Neural-network predictions for real and hypothetical materials

Task: estimate the ML-r2SCAN meta-GGA result for the (0001) surface plane of ZnCePN (R-3m).
Answer: E_vac − E_VBM 4.86 eV